Surrogate-model predictions

We ran ML-estimated HSE on Ga on Ti's site next to Ni on Ti's site in tetragonal SrTiO3 [I4/mcm] and found that its E_bind (neutral pair from neutral constituents, > 0 is attractive) is 0.34 eV.
When an iron–sulfur defect pair (Fe_{i}–S_{N}) in gallium mononitride is calculated with ML-HSE, the E_bind ((S_{N}–Fe_{i}) (q = +3) formed from S_{N} (q = +1) + Fe_{i} (q = +2), > 0 is attractive) is -1.23 eV.
When a fluorine–zinc defect pair (F_{i}–Zn_{Ga}) in CuAu-I ordered In0.5Ga0.5As [P-4m2, no. 115] (an ordered alloy) is calculated with ML-HSE, the E_bind (neutral pair from neutral constituents, > 0 is attractive) is 0.58 eV.
When a potassium–zirconium defect pair (K_{i}–Zr_{Hf}) in monoclinic hafnium(IV) oxide is calculated with ML-HSE, the E_bind (neutral pair from neutral constituents, > 0 is attractive) is 0.36 eV.
When a lithium–boron defect pair (Li_{i}–B_{Si}) in β-trisilicon tetranitride is calculated with ML-estimated HSE, the E_bind (neutral pair from neutral constituents, > 0 is attractive) is 5.48 eV.
We ran surrogate HSE on a nitrogen–beryllium defect pair (N_{O}–Be_{Ge}) in rutile germanium(IV) oxide [P42/mnm, no. 136] and found that its E_bind ((Be_{Ge}–N_{O}) (q = -1) formed from Be_{Ge} (q = -1) + N_{O} (q = 0), > 0 is attractive) is 0.52 eV.
When Sb on Sc's site next to interstitial Ni in cubic Sc2O3 [Ia-3] is calculated with estimated HSE, the E_bind ((Sb_{Sc}–Ni_{i}) (q = +1) formed from Sb_{Sc} (q = 0) + Ni_{i} (q = +1), > 0 is attractive) is 0.5 eV.
When Ga on Al's site next to Sr on Al's site in wurtzite AlN [P63mc] is calculated with estimated HSE, the E_bind ((Ga_{Al}–Sr_{Al}) (q = -1) formed from Ga_{Al} (q = 0) + Sr_{Al} (q = -1), > 0 is attractive) is -0.03 eV.